compound & space group & system & theory & specific surface energy [J m-2] \\
\hline
ordered AlAs$_{0.5}$P$_{0.5}$ & P-4m2 & (001) surface & ML-r2SCAN meta-GGA & 1.26 \\
Be$_2$IrRh & Fm-3m & (311) surface & ML-r2SCAN meta-GGA & 2.72 \\
Mg$_3$Tc$_6$Te$_3$Pt$_{26}$ & C2/m & (100) surface & ML-r2SCAN meta-GGA & 0.34 \\
CdCuAs4O12 & P-31m & (10-10) surface & ML-r2SCAN meta-GGA & 0.94 \\